Machine-learned estimates follow: all values approximate what the named method would give, and none is a calculation or measurement. Some random noise has been added.

This section concerns a single S3SbV defect in α-germanium (remark: all defects neutral), whose overall binding energy in ML-estimated HSE06 is about 8.32 eV.
The ML-estimated HSE06 complex binding energy for neutral pair from neutral constituents (positive = bound) for a B atom occupying a Si lattice site paired with Mn at an interstitial site in zinc blende SiGe (F4̄3m, ordered arrangement of the alloy atoms) is about 1.27 eV.
ML-estimated HSE06 predicts the E_bind for neutral defects (positive = bound) for Ge-site Se complexed with Ge-site Bi in zinc-blende SiGe (atomically ordered alloy) to be 0.1 eV.
In this work, the interstitial binding energy (relative to the existing neutral cluster and a distant neutral interstitial, positive if bound) for a single copper interstitial added to the vacancy-centred B2V cluster in Ge at the ML-estimated HSE06 level is 3.1 eV.
For a system consisting of an interstitial Al atom adjacent to an interstitial Zr atom in zincblende SiGe (F-43m, No. 216, chemically ordered alloy), the ML-estimated HSE06 binding energy (positive if they attract) (between neutral defects) is 1.5 eV.
We consider the defect in diamond cubic Si (Fd3̄m) made by adding the carbon interstitial to a dopant-vacancy complex of composition TeV (remark: all defects neutral), for which the ML-estimated HSE06 interstitial trapping energy is 4.51 eV.
With the ML-estimated HSE06 functional, the E_bind (positive means attraction) for neutral pair from neutral constituents for a nearest-neighbor Bi_{Si}–Zn_{Si} pair in zinc-blende Si0.5Ge0.5 (ordered arrangement of the alloy atoms) works out to 1.21 eV.
We report the ML-estimated HSE06 total binding energy (fully separated minus clustered, neutral charge states throughout) for a vacancy decorated with two Sb and two N on adjacent substitutional sites in diamond-cubic germanium (Fd-3m, no. 227) as about 6.95 eV.
Entry for a single hydrogen interstitial attached to a single NV defect in diamond cubic Si (Fd-3m) (remark: all defects neutral): ML-estimated HSE06 binding energy of the added interstitial = 2.41 eV.
Q: What is the ML-estimated HSE06 binding energy (positive if they attract) (between neutral defects) for Al on Si's site next to interstitial Ru in diamond cubic Si (Fd-3m)? A: about 1.67 eV.
Our ML-estimated HSE06 estimate of the attachment energy (one extra neutral interstitial joining a neutral cluster, positive if bound) for the defect in α-germanium made by adding the Ta_i defect to the InV cluster is about 2.7 eV.
The short answer is that the ML-estimated HSE06 overall binding energy for a monovacancy with three C substituted in its first shell in diamond cubic Si (Fd-3m) (remark: all defects neutral) is 1.0 eV.
Applied to Ru on Si's site next to interstitial Mn in zinc-blende SiGe (F-43m, an ordered alloy), ML-estimated HSE06 gives the binding energy (neutral defects, > 0 is attractive) as 1.41 eV.
For the W<sub>Ge</sub>–S<sub>i</sub> complex in zinc-blende SiGe (F-43m, long-range-ordered alloy), the ML-estimated HSE06 binding energy (positive if they attract) (between neutral defects) is about 0.98 eV.
For interstitial vanadium complexed with a Be substitutional on Si in zinc-blende GeSi (F4̄3m, long-range-ordered alloy), the complex binding energy (neutral pair from neutral constituents, > 0 is attractive) at the ML-estimated HSE06 level of theory is 2.4 eV.
Here the binding energy (positive if they attract) (between neutral defects) for a defect pair of interstitial Ag and F on the Si site in zinc blende SiGe (alloy in an ordered configuration) is given by ML-estimated HSE06 as 2.20 eV.
